Machine-learning estimates, not calculations

| crystal | symmetry | case | method | remark | result |
|---|---|---|---|---|---|
| 4H-SiC | P63mc | nearest-neighbor pair of tantalum in place of one silicon atom and magnesium substituting for silicon | estimated HSE06 | shallow levels aren't counted | 0/-1 level below the conduction band minimum 2.44 eV |
| wurtzite GaN | P63mc | P_Ga-P_Ga pair | ML-predicted HSE06 | shallow levels aren't counted | charge transition level (+4/+2) below the conduction band minimum 1.49 eV |
| zinc-blende AlAs | - | complex of the As vacancy and a Na_i interstitial | ML-HSE06 | shallow levels aren't counted | CBM-referenced depth of ε(+2/0) 1.18 eV |
| silicon | - | Te on Si's site next to interstitial Fe | surrogate HSE06 | shallow levels aren't counted | ε(+2/+1) measured down from the conduction band edge 0.58 eV |
| bulk 2H-WS2 | - | nearest-neighbour pair of a single Cl atom replacing S and a single Sr atom replacing W | ML-HSE06 | shallow levels aren't counted | +1/0 thermodynamic level below the CBM 1.45 eV |